Estimates for ideal, clean interfaces

estimated r2SCAN+rVV10 run on SrPd₂ (111) deposited on TiSe₂ (0001) finished: work of separation = 1.49 J/m²
estimated r2SCAN+rVV10 run on SrGa₄ (101) deposited on LaGa₂ (10-11) finished: work of separation = 2.14 J/m²
estimated r2SCAN+rVV10 run on Ir (111) on W₅Si₃ (101) (remark: this method has passed no lab check, and failed one on pairs that react) finished: work of separation = 5.19 J/m²
estimated r2SCAN+rVV10 run on I4/mmm In(110) on I4/mmm Ba2PbO4(112) (remark: this method failed a lab check: work of separation) finished: work of separation = 1.46 J/m²
estimated r2SCAN+rVV10 run on Sb (0001) deposited on Ba₂Bi₂O₅ (10-1) (remark: this method failed a lab check: work of separation) finished: work of separation = 0.32 J/m²
estimated r2SCAN+rVV10 run on KBr (100) deposited on tetragonal BaTiO₃ (100) finished: work of separation = 0.41 J/m²
estimated r2SCAN+rVV10 run on V₂AlC (0001) deposited on TaS₂ (0001) finished: work of separation = 3.23 J/m²
estimated r2SCAN+rVV10 run on WC (11-20) deposited on SiO₂ (101) (I-42d) (remark: this method failed a lab check: work of separation) finished: work of separation = 2.57 J/m²
estimated r2SCAN+rVV10 run on P6/mmm AlB2(0001) on P-3m1 PdTe2(0001) finished: work of separation = 1.28 J/m²
estimated r2SCAN+rVV10 run on Zr (10-10) deposited on Ta₂N (10-10) finished: work of separation = 4.62 J/m²
estimated r2SCAN+rVV10 run on NdMg₂ (111) deposited on SrMg₂Sb₂ (0001) (remark: this method failed a lab check: work of separation) finished: work of separation = 1.23 J/m²
estimated r2SCAN+rVV10 run on Fm-3m Ag(111) on Pm-3m BaMoO3(111) finished: work of separation = 2.1 J/m²
estimated r2SCAN+rVV10 run on Pm-3n Nb3Au(100) on Fm-3m Rb2O(100) (remark: this method failed a lab check: work of separation) finished: work of separation = 1.44 J/m²
estimated r2SCAN+rVV10 run on Nd₂O₂Se (0001) deposited on MgO (100) finished: work of separation = 0.83 J/m²
estimated r2SCAN+rVV10 run on DyH₂ (111) deposited on MnIr (110) finished: work of separation = 2.77 J/m²
estimated r2SCAN+rVV10 run on Pt₂Si (101) deposited on Fe (100) finished: work of separation = 3.31 J/m²
estimated r2SCAN+rVV10 run on P6/mmm HfB2(10-11) on Fd-3m Si(110) (remark: this method failed a lab check: work of separation) finished: work of separation = 2.82 J/m²
estimated r2SCAN+rVV10 run on Pm-3m HoTl(110) on I4/mmm ZrAl3(001) finished: work of separation = 2.2 J/m²
estimated r2SCAN+rVV10 run on P4/nmm PaAs2(001) on P21/m PbTi3O7(001) (remark: this method failed a lab check: work of separation) finished: work of separation = 1.35 J/m²
estimated r2SCAN+rVV10 run on Ta₆S (100) deposited on InTaO₄ (110) (remark: this method failed a lab check: work of separation) finished: work of separation = 2.32 J/m²
estimated r2SCAN+rVV10 run on Mg (0001) on KTaO₃ (110) (remark: this method failed a lab check: a work of adhesion's change between two substrates) finished: work of separation = 0.96 J/m²
estimated r2SCAN+rVV10 run on CuAu (101) on SnO₂ (110) (remark: this method failed a lab check: a work of adhesion's change between two substrates) finished: work of separation = 1.42 J/m²
estimated r2SCAN+rVV10 run on Y₃Ge₅ (010) deposited on Pd₇Se₂ (001) finished: work of separation = 2.81 J/m²
estimated r2SCAN+rVV10 run on Mg (10-11) deposited on Pd (111) finished: work of separation = 3.64 J/m²
estimated r2SCAN+rVV10 run on LaCuOSe (100) deposited on PbSe (110) finished: work of separation = 0.74 J/m²
estimated r2SCAN+rVV10 run on SrHg (111) deposited on Pd₂Ge (11-21) finished: work of separation = 1.91 J/m²
estimated r2SCAN+rVV10 run on MgBr₂ (0001) deposited on CaWO₄ (101) finished: work of separation = 0.25 J/m²
estimated r2SCAN+rVV10 run on Fddd TiSi2(111) on Pnnm CaCl2(100) (remark: this method failed a lab check: work of separation) finished: work of separation = 0.21 J/m²
estimated r2SCAN+rVV10 run on Re (0001) on B-terminated Ta₂B (001) (remark: this method has passed no lab check, and failed one on pairs that react) finished: work of separation = 5.56 J/m²
estimated r2SCAN+rVV10 run on Pm-3m TiRu(100) on P63/mmc SrCuAs(10-10) (remark: this method failed a lab check: work of separation) finished: work of separation = 2.01 J/m²
estimated r2SCAN+rVV10 run on Ru₅Si₃ (010) deposited on Ca₃GeO (121) (remark: this method failed a lab check: work of separation) finished: work of separation = 2.4 J/m²
estimated r2SCAN+rVV10 run on YbHg (100) deposited on NdTe (100) finished: work of separation = 1.32 J/m²